formula; space group; theory; interband part of Im ε(ω) at a photon energy of 1.5 eV
BaCaTm; Cmcm; ML-DFT (r2SCAN); 16.8
Ba2Pd6SiP; R-3m, #166; ML-DFT (r2SCAN); 14.1
La12SnSb6Te4; I-4m2, #119; ML-r²SCAN+rVV10; 5.81
NbNi6AsO2; Pmc21; ML-DFT (r2SCAN); 24.3
Ca8In2Sn; C2/m, #12; ML-DFT (r2SCAN); 22.2
ZrNi2Pt9; P4/mmm, #123; ML-DFT (r2SCAN); 36.7
V12AgGe3; Pmmm, #47; ML-DFT (r2SCAN); 39.3
Au3Ga; P63/mmc; ML-DFT (r2SCAN); 14.3
Ni2ThSn; P4/mmm; ML-DFT (r2SCAN); 22.9
Zr2Mo; I4/mmm, #139; ML-DFT (r2SCAN); 22.1
Sr2ZrPd3Ge4; P-4m2; ML-DFT (r2SCAN); 19.8
Ba8Pd3As; R-3m, #166; ML-r²SCAN+rVV10; 8.1
Pt3AuZn8; I4/mmm, #139; ML-DFT (r2SCAN); 21.6
Cr2YFe; Fm-3m, #225; ML-DFT (r2SCAN); 23.0
BaIr6Al12; R-3m; ML-DFT (r2SCAN); 12.7
LaNiIn; Pnma; ML-DFT (r2SCAN); 25.5
Ca4La4Mg2B12Rh3; R3m, #160; ML-DFT (r2SCAN); 16.6
LaCo2In5; Immm, #71; ML-DFT (r2SCAN); 25.8
Ca7La; Fm-3m; ML-DFT (r2SCAN); 14.1
Co2AgNi3; Cmmm, #65; ML-DFT (r2SCAN); 27.2
GaZr2Se4; C2/m, #12; ML-r²SCAN+rVV10; 5.54
LaC6; Pm-3m, #221; ML-DFT (r2SCAN); 0.79
Fe15RuPt40; P1, #1; ML-DFT (r2SCAN); 40.9
La8CuSi2; C2/m, #12; ML-DFT (r2SCAN); 29.6
Sc3Cu4Ga2; C2/m, #12; ML-DFT (r2SCAN); 20.3
Ce2Mg10TcPd2Pt12; R-3m; ML-DFT (r2SCAN); 29.2
NbCr3; Fm-3m; ML-DFT (r2SCAN); 19.2
SrRhAl4; P4_2/mmc, #131; ML-DFT (r2SCAN); 21.1
PuRe2; Cmcm, #63; ML-DFT (r2SCAN); 44.2
Sc3TiPd4; I4/mmm, #139; ML-DFT (r2SCAN); 11.0
SrAu3PdAl; Cmcm, #63; ML-DFT (r2SCAN); 20.7
VMo; P-3m1, #164; ML-DFT (r2SCAN); 33.1